Values estimated by a neural network for materials that may not exist (not first-principles results):

With ML-PBEsol+U, we obtain for Ru2SrO6 (space group P-31m) an ion-clamped dielectric constant of 8.3.

Calculations on a neutral Ag vacancy (VAg) in ZnAuAg (space group P63/mmc) (Ag-rich chemical potentials) with ML-r²SCAN yield a formation energy of 0.38 eV.

Calculations on CaO (010) (space group C2/c) with ML-r2SCAN+U yield a surface energy σ of 1.24 J/m².

Calculations on PdZn11Te8Se4 (space group P3m1) with ML-r2SCAN+rVV10 yield an estimated E_gap of 0.00 eV.

Calculations on Pd5Ni3Ga2Ta5 (space group F-43m) with ML-r²SCAN yield a ΔEf of -0.29 eV atom⁻¹.

With ML-r2SCAN with HSE06 band edges, we obtain for the Ni2B/β-Ga2O3 (001) interface (remark: this method failed a lab check) an electron injection barrier of 0.57 eV.

With ML-r²SCAN, we obtain for AlRu4TiSi2 (100) (space group P4/mmm) a workfunction of 4.64 eV.

Calculations on Ni3Si on InGaP2(001) with ML-r²SCAN yield an areal energy density of the interface of 0.91 J/m².

Calculations on Y on the Ba site (YBa) in Y2Ba2O5 (space group C2/m) (growth conditions most conducive to defect formation) with ML-r2SCAN with HSE06 band edges (remark: further charges may be stable) yield a ΔHf (EF = E_VBM + Eg/2) of -0.92 eV.

With ML-r2SCAN+rVV10, we obtain for SiO2-ZrO2-SrO glass (molar ratio 70:19:11) (remark: a learned potential made the glass) a modulus of elasticity of 69 GPa.

Calculations on ScAs on CdS(000-1) with ML-r²SCAN yield an areal energy density of the interface of -0.67 J/m².

With ML-HSE, we obtain for NiTeSe (space group Pmn21) an estimated E_gap of 0.00 eV.

With ML-r²SCAN, we obtain for Sc7PAuS8 (space group Cmc21) a modulus of rigidity (G) of 43.9 GPa.

With ML-HSE, we obtain for HgAl3Rb2H8F6 (space group P-1) an estimated E_gap of 2.05 eV.

With ML-HSE06 + spin-orbit coupling, we obtain for ZnSe/AlAs0.625P0.25Sb0.125 on Al0.625Ga0.375P(001) (remark: this method failed a lab check) a conduction band offset ΔEc (positive if lower in the first layer) of -0.34 eV.

With ML-r2SCAN+U+rVV10, we obtain for Ir4KO8 (space group I4/m) a ΔEf of -0.99 eV atom⁻¹.